Surrogate-model predictions

{"compound": "Fddd TiSi2(010) on P21 Te2O5(001)", "method": "ML-r²SCAN+rVV10", "remark": "this method failed a lab check: work of separation", "work of interfacial separation [J/m2]": 2.06}
{"compound": "fcc Ag(110)/trigonal HfTe₂(0001) junction", "method": "ML-r²SCAN+rVV10", "work of interfacial separation [J/m2]": 0.85}